Crystal; Theory; Remark; Young's modulus (Y) [GPa]
amorphous Zr48Sc46Sr6 oxide; ML-r2SCAN+rVV10; a learned potential made the glass; 132
amorphous Co71B18Ta11; ML-r2SCAN meta-GGA; "a learned potential made the glass; the modulus is about 15% above a fully relaxed glass's"; 186
amorphous Cu65Fe17B15Si3; ML-r2SCAN meta-GGA; "a learned potential made the glass; the modulus is about 15% above a fully relaxed glass's"; 108
CoNbFeZr amorphous alloy (atomic ratio Co:Nb:Fe:Zr = 70:14:9:7); ML-r2SCAN meta-GGA; "a learned potential made the glass; the modulus is about 15% above a fully relaxed glass's"; 148
FeNiB amorphous alloy (atomic ratio Fe:Ni:B = 75:6:19); ML-r2SCAN meta-GGA; "a learned potential made the glass; the modulus is about 15% above a fully relaxed glass's"; 171
a-AsSeS (atomic ratio As:Se:S = 25:35:40); ML-r2SCAN+rVV10; a learned potential made the glass; 12.6
a-Al–Zr–Ti–O (21.4 at.% Al, 10.7 at.% Zr, 4.8 at.% Ti and 63.1 at.% O); ML-r2SCAN+rVV10; a learned potential made the glass; 146
a-Si–Bi–Hf–O (15.4 at.% Si, 9.8 at.% Bi, 9.8 at.% Hf and 65 at.% O); ML-r2SCAN+rVV10; a learned potential made the glass; 72
amorphous Bi51As8Se20Te21; ML-r2SCAN+rVV10; a learned potential made the glass; 25.7
a-K–Sn–W–O (25.4 at.% K, 14.7 at.% Sn, 4.5 at.% W and 55.5 at.% O); ML-r2SCAN+rVV10; a learned potential made the glass; 38.6
amorphous Ca69Zr17Mg9Ir5; ML-r2SCAN meta-GGA; "a learned potential made the glass; the modulus is about 15% above a fully relaxed glass's"; 21.4
a-Hf–Ta–La–O (22.8 at.% Hf, 6 at.% Ta, 4.3 at.% La and 66.9 at.% O); ML-r2SCAN+rVV10; a learned potential made the glass; 128